# Learned estimates of DFT results (not calculations)

| Formula | Space group | System | Functional | Remark | Result |
|---|---|---|---|---|---|
| Ba<sub>2</sub>Sr<sub>3</sub>As<sub>4</sub> | P2<sub>1</sub>/c, #14 | Sr antisite on the Ba site, at the allowed chemical potentials that minimize its formation energy | ML-r²SCAN+rVV10 with HSE06 band edges | further charges may be stable | ΔH<sub>f</sub> (E<sub>F</sub> = E<sub>VBM</sub> + E<sub>g</sub>/2) 0.03 eV |
| SrZnPF | P4/nmm, #129 | Zn vacancy, at the allowed chemical potentials that minimize its formation energy | ML-r²SCAN with HSE06 band edges | further charges may be stable | ΔH<sub>f</sub> (E<sub>F</sub> = E<sub>VBM</sub> + E<sub>g</sub>/2) 0.66 eV |
| Ga4SnO7 | Pmn21 | Sb on Sn's site, in the growth that favours it most | ML-r²SCAN with HSE06 band edges | further charges may be stable | ΔH<sub>f</sub> (E<sub>F</sub> = E<sub>VBM</sub> + E<sub>g</sub>/2) 0.83 eV |
| Bi<sub>2</sub>Te<sub>3</sub> | R-3m, #166 | substitutional I on the Te site, at the allowed chemical potentials that minimize its formation energy | ML-r²SCAN+rVV10 with HSE06 band edges | further charges may be stable | ΔH<sub>f</sub> (E<sub>F</sub> = E<sub>VBM</sub> + E<sub>g</sub>/2) 0.45 eV |
| CaIn<sub>2</sub>S<sub>4</sub> | Cccm, #66 | substitutional Li on the Ca site, at the allowed chemical potentials that minimize its formation energy | ML-r²SCAN with HSE06 band edges | further charges may be stable | ΔH<sub>f</sub> (E<sub>F</sub> = E<sub>VBM</sub> + E<sub>g</sub>/2) 0.73 eV |
| AgScP<sub>2</sub>S<sub>6</sub> | P-31c, #163 | substitutional As on the S site, at the allowed chemical potentials that minimize its formation energy | ML-r²SCAN+rVV10 with HSE06 band edges | further charges may be stable | ΔH<sub>f</sub> (E<sub>F</sub> = E<sub>VBM</sub> + E<sub>g</sub>/2) 1.32 eV |
| BiScAlTe<sub>3</sub> | P-3m1, #164 | substitutional C on the Bi site, at the allowed chemical potentials that minimize its formation energy | ML-r²SCAN+rVV10 with HSE06 band edges | further charges may be stable | ΔH<sub>f</sub> (E<sub>F</sub> = E<sub>VBM</sub> + E<sub>g</sub>/2) 2.47 eV |
| Ba<sub>2</sub>LaSbO<sub>6</sub> | C2/m, #12 | Sb antisite on the La site, at the allowed chemical potentials that minimize its formation energy | ML-r²SCAN with HSE06 band edges | further charges may be stable | ΔH<sub>f</sub> (E<sub>F</sub> = E<sub>VBM</sub> + E<sub>g</sub>/2) 0.57 eV |
| Tl<sub>2</sub>UGeS<sub>4</sub> | P2/m, #10 | S vacancy, at the allowed chemical potentials that minimize its formation energy | ML-r²SCAN+rVV10 with HSE06 band edges | further charges may be stable | ΔH<sub>f</sub> (E<sub>F</sub> = E<sub>VBM</sub> + E<sub>g</sub>/2) 1.63 eV |
| Bi<sub>3</sub>Ga<sub>5</sub>O<sub>12</sub> | Ia-3d, #230 | B interstitial | an ML model of the study of a defect (r²SCAN, against HSE06's band edges) | further charges may be stable | ΔH<sub>f</sub> of the defect at E<sub>F</sub> = E<sub>VBM</sub> + E<sub>g</sub>/2 in its most favorable growth limit 3.56 eV |
| MgCdSi2P4 | I-4 | N on Si's site, in the growth that favours it most | ML-r²SCAN with HSE06 band edges | further charges may be stable | ΔH<sub>f</sub> (E<sub>F</sub> = E<sub>VBM</sub> + E<sub>g</sub>/2) 3.50 eV |
| NaAlSn2Sb4 | I-4 | Na on Sn's site, in the growth that favours it most | ML-r²SCAN+rVV10 with HSE06 band edges | further charges may be stable | ΔH<sub>f</sub> (E<sub>F</sub> = E<sub>VBM</sub> + E<sub>g</sub>/2) 1.68 eV |
| Rb<sub>3</sub>BiPa<sub>2</sub>O<sub>9</sub> | P-3m1, #164 | substitutional Cl on the O site | an ML model of the study of a defect (r²SCAN, against HSE06's band edges) | further charges may be stable | ΔH<sub>f</sub> of the defect at E<sub>F</sub> = E<sub>VBM</sub> + E<sub>g</sub>/2 in its most favorable growth limit 2.15 eV |
| Mg<sub>3</sub>Al<sub>14</sub>O<sub>24</sub> | Cm, #8 | substitutional K on the Mg site, at the allowed chemical potentials that minimize its formation energy | ML-r²SCAN with HSE06 band edges | further charges may be stable | ΔH<sub>f</sub> (E<sub>F</sub> = E<sub>VBM</sub> + E<sub>g</sub>/2) 2.71 eV |
| Mg<sub>4</sub>Te<sub>3</sub>S | Pmm2, #25 | Mg vacancy, at the allowed chemical potentials that minimize its formation energy | ML-r²SCAN with HSE06 band edges | further charges may be stable | ΔH<sub>f</sub> (E<sub>F</sub> = E<sub>VBM</sub> + E<sub>g</sub>/2) 1.51 eV |
| Cu2GeS3 | Cc | Sb on Ge's site, in the growth that favours it most | ML-r²SCAN with HSE06 band edges | further charges may be stable | ΔH<sub>f</sub> (E<sub>F</sub> = E<sub>VBM</sub> + E<sub>g</sub>/2) 1.41 eV |
| Ag<sub>2</sub>ZnIn<sub>2</sub>S<sub>5</sub> | Cm, #8 | substitutional P on the S site | an ML model of the study of a defect (r²SCAN, against HSE06's band edges) | further charges may be stable | ΔH<sub>f</sub> of the defect at E<sub>F</sub> = E<sub>VBM</sub> + E<sub>g</sub>/2 in its most favorable growth limit 0.97 eV |
| ZnGeN<sub>2</sub> | Pna2<sub>1</sub>, #33 | N vacancy, at the allowed chemical potentials that minimize its formation energy | ML-r²SCAN with HSE06 band edges | further charges may be stable | ΔH<sub>f</sub> (E<sub>F</sub> = E<sub>VBM</sub> + E<sub>g</sub>/2) 1.55 eV |
| Ba2TiS4 | Pnma | C on S's site, in the growth that favours it most | ML-r²SCAN+rVV10 with HSE06 band edges | further charges may be stable | ΔH<sub>f</sub> (E<sub>F</sub> = E<sub>VBM</sub> + E<sub>g</sub>/2) 4.26 eV |
| SrLa2O4 | Fd-3m | N on O's site, in the growth that favours it most | ML-r²SCAN with HSE06 band edges | further charges may be stable | ΔH<sub>f</sub> (E<sub>F</sub> = E<sub>VBM</sub> + E<sub>g</sub>/2) 1.61 eV |
| SnO<sub>2</sub> | Pbcn, #60 | substitutional Al on the Sn site, at the allowed chemical potentials that minimize its formation energy | ML-r²SCAN with HSE06 band edges | further charges may be stable | ΔH<sub>f</sub> (E<sub>F</sub> = E<sub>VBM</sub> + E<sub>g</sub>/2) 1.95 eV |
| Y2TeO6 | P1 | interstitial O, in the growth that favours it most | ML-r²SCAN with HSE06 band edges | further charges may be stable | ΔH<sub>f</sub> (E<sub>F</sub> = E<sub>VBM</sub> + E<sub>g</sub>/2) 2.45 eV |
| LiSiC<sub>2</sub> | P-4n2, #118 | interstitial C, at the allowed chemical potentials that minimize its formation energy | ML-r²SCAN with HSE06 band edges | further charges may be stable | ΔH<sub>f</sub> (E<sub>F</sub> = E<sub>VBM</sub> + E<sub>g</sub>/2) 3.56 eV |
| AgGeSiS | R3m | S vacancy, in the growth that favours it most | ML-r²SCAN with HSE06 band edges | further charges may be stable | ΔH<sub>f</sub> (E<sub>F</sub> = E<sub>VBM</sub> + E<sub>g</sub>/2) 1.06 eV |